Rough figures, taken from calculations and perturbed at random

The H-Sc pair (Hᵢ–Sc_Zr) in baddeleyite (ZrO₂) was studied in approximate HSE06, where its E(+1/0) - E_VBM equals 0.66 eV.
The Mg-C pair (Mg_Si–C_N) in beta-Si₃N₄ was studied in approximate HSE06 (remark: C_N–Mg_Si(+3) can rearrange into a lower defect; C_N–Mg_Si can rearrange into a lower defect), where its E(+3/+2) - E_VBM equals 0.33 eV.
The Zn-S pair (Zn_Si–S_Si) in c-Si was studied in approximate HSE06, where its E(+1/0) - E_VBM equals 0.21 eV.
Within approximate HSE06, In on Ga's site next to N on O's site in beta-Ga2O3 [C2/m] (remark: In_Ga–N_O(+4) can rearrange into a lower defect; In_Ga–N_O(+4) has rearranged away from the named sites; In_Ga–N_O(+4) may not be converged; the host may rearrange around In_Ga–N_O(+4)) is found to have an E(+4/+1) - E_VBM of 0.73 eV.
Within approximate HSE06, N on O's site next to interstitial H in α-Al2O3 [R-3c] is found to have an E(+1/0) - E_VBM of 0.62 eV.
La on Hf's site next to interstitial H in HfO2 [Pca21] was studied in approximate HSE06 (remark: the host may rearrange around La_Hf–H_i(+2)), where its E(+2/+1) - E_VBM equals 1.07 eV.
The Hf-Ca pair (Hf_Al–Ca_Al) in wurtzite AlN was studied in approximate HSE06 (remark: at or just beyond a band edge in HSE06), where its E(-1/-2) - E_VBM equals 5.58 eV.
Within approximate HSE06, the O-P pair (Oᵢ–P_C) in 4H-SiC (remark: P_C–O_i(+1) is lower with its parts further apart) is found to have an E(+1/-1) - E_VBM of 1.65 eV.
Within approximate HSE06, the vacancy-Na pair (Vac_F–Na_Ca) in cubic CaF₂ [Fm3̄m] is found to have an E(+1/0) - E_VBM of 0.23 eV.